Q: What does ML-DFT (r2SCAN) give for a neutral vacant antimony site in LiTaAg3Sb3O12 (space group P2_1/m) (antimony-rich environment)?
A: The formation energy is 8.3 eV.

Task: estimate the ML-DFT (r2SCAN) result for a neutral vacant silicon site in Ni3BeSi4 (space group P-1) (silicon-rich environment).
Answer: formation energy 1.3 eV

Task: estimate the ML-DFT (r2SCAN) result for a neutral S vacancy in AgScSnS4 (space group P4322) (S-rich).
Answer: formation energy 1.8 eV

Task: estimate the ML-DFT (r2SCAN) result for a neutral vacant oxygen site in La4Al2O9 (space group P2_1/c) (oxygen-rich environment).
Answer: formation energy 6.4 eV

Q: What does ML-DFT (r2SCAN) give for a neutral vacant carbon site in ZrGa4C4 (space group P-3m1) (carbon-rich environment)?
A: The formation energy is -0.3 eV.

Q: What does ML-r2SCAN+rVV10 give for a neutral Ag vacancy in AgZn2GaTe4 (space group I-42m) (Ag-rich)?
A: The formation energy is 0.6 eV.

Task: estimate the ML-DFT (r2SCAN) result for a neutral vacant manganese site in Ca2Mn2C3 (space group C2/m) (manganese-rich environment).
Answer: formation energy 2.6 eV

Q: What does ML-DFT (r2SCAN) give for a neutral vacant thulium site in Tm3NiZn2 (space group P4/mmm) (thulium-rich environment)?
A: The formation energy is 2.2 eV.

Q: What does ML-DFT (r2SCAN) give for a neutral vacant antimony site in ordered ZnSn0.5Si0.5Sb2 (space group I-4) (antimony-rich environment)?
A: The formation energy is 2.0 eV.

Task: estimate the ML-DFT (r2SCAN) result for a neutral vacant platinum site in La2Ni7PtP3 (space group I-4m2) (platinum-rich environment).
Answer: formation energy 1.7 eV

Task: estimate the ML-DFT (r2SCAN) result for a neutral O vacancy in MoCr2O6 (space group Pnnm) (O-rich).
Answer: formation energy 4.2 eV

Task: estimate the ML-r2SCAN+rVV10 result for a neutral vacant oxygen site in SrLa2SnO6 (space group R3) (oxygen-rich environment).
Answer: formation energy 4.9 eV

Task: estimate the ML-DFT (r2SCAN) result for a neutral vacant niobium site in ScNb3S6 (space group P6_322) (niobium-rich environment).
Answer: formation energy 5.0 eV

Task: estimate the ML-r2SCAN+rVV10 result for a neutral vacant silver site in Rb2AgPbBiS4 (space group P3m1) (silver-rich environment).
Answer: formation energy 0.5 eV

Q: What does ML-DFT (r2SCAN) give for a neutral vacant barium site in BaSi5 (space group P6/mmm) (barium-rich environment)?
A: The formation energy is 2.6 eV.

Task: estimate the ML-DFT (r2SCAN) result for a neutral O vacancy in FeVSi2O6 (space group P21/c) (O-rich).
Answer: formation energy 5.5 eV

Task: estimate the ML-DFT (r2SCAN) result for a neutral vacant iridium site in VNi6Ir (space group Amm2) (iridium-rich environment).
Answer: formation energy 2.2 eV

Task: estimate the ML-DFT (r2SCAN) result for a neutral vacant oxygen site in Sr2NiReO6 (space group I4/m) (oxygen-rich environment).
Answer: formation energy 4.6 eV

Task: estimate the ML-DFT (r2SCAN) result for a neutral vacant nickel site in Pa3Ni3Pt4 (space group I-43d) (nickel-rich environment).
Answer: formation energy 0.7 eV

Q: What does ML-DFT (r2SCAN) give for a neutral vacant oxygen site in MgGa2Mo4O16 (space group I4_1/a) (oxygen-rich environment)?
A: The formation energy is 4.2 eV.

Q: What does ML-r2SCAN+rVV10 give for a neutral vacant selenium site in Bi2S2Se (space group R-3m) (selenium-rich environment)?
A: The formation energy is 2.2 eV.

Task: estimate the ML-r2SCAN+rVV10 result for a neutral Te vacancy in GeY3Te2 (space group Immm) (Te-rich).
Answer: formation energy 4.3 eV

Q: What does ML-r2SCAN+U give for a neutral vacant lead site in PbCrO4 (space group Cmcm) (lead-rich environment)?
A: The formation energy is 5.7 eV.

Task: estimate the ML-r2SCAN+rVV10 result for a neutral P vacancy in P (space group P-1) (P-rich).
Answer: formation energy 1.3 eV